| crystal | symmetry | theory | interband ε2 (1.25 eV) |
|---|---|---|---|
| Sr2Pd4Sn3As | P-4m2, no. 115 | ML-r2SCAN | 26.3 |
| TiTaSn3 | Cm | ML-r2SCAN | 31.5 |
| Sc2RhCu | P4/mmm, no. 123 | ML-r2SCAN | 14.1 |
| Pd3Zn5 | Cmmm, no. 65 | ML-r2SCAN | 18.4 |
| Mn16Ga8Cu9Au3 | C2/m, no. 12 | ML-r2SCAN | 29.7 |
| Ca2TiTlCrBiRh4 | Cmmm, no. 65 | ML-r2SCAN | 28.2 |
| NbIn3 | I4/mmm | ML-r2SCAN | 17.1 |
| LaRuAs2 | R-3m, no. 166 | ML-r2SCAN | 22.5 |
| Zr2Cu2Si3 | Cmcm, no. 63 | ML-r2SCAN | 29.9 |
| SrZrZn17 | R3m, no. 160 | ML-r2SCAN | 36.8 |
| La2GaGeSi | C2/m | ML-r2SCAN | 23.6 |
| ScSbS | P4/nmm, no. 129 | ML-r2SCAN | 8.7 |